Surrogate-model predictions

R-3m MoB2(10-14) on P-3m1 TiSe2(0001); ML-estimated r2SCAN+rVV10; ideal work of separation (W_sep) 0.85 J m-2
antiperovskite Sr3BiN(100) covered by hexagonal AlN(11-20); ML-estimated r2SCAN+rVV10; ideal work of separation (W_sep) 1.48 J m-2
hexagonal CaIn2P2(10-10) covered by cubic Ge(110); ML-estimated r2SCAN+rVV10; ideal work of separation (W_sep) 0.87 J m-2
rhombohedral RbSmSe2(0001) covered by trigonal Ge2As2Te5(0001); ML-estimated r2SCAN+rVV10; ideal work of separation (W_sep) 0.34 J m-2
Pm-3n Nb3Au(100) on P21/m ZrTe3(001); ML-estimated r2SCAN+rVV10; ideal work of separation (W_sep) 2.22 J m-2
P4/mmm PdHg(111) on P213 CoSi(100); ML-estimated r2SCAN+rVV10; ideal work of separation (W_sep) 3.06 J m-2
cubic Rb3AuO(100) covered by hexagonal Hf(0001); ML-estimated r2SCAN+rVV10 (remark: this method failed a lab check: work of separation); ideal work of separation (W_sep) 1.15 J m-2
tetragonal HgI2(001) covered by orthorhombic TiSi(001); ML-estimated r2SCAN+rVV10 (remark: this method failed a lab check: work of separation); ideal work of separation (W_sep) 0.78 J m-2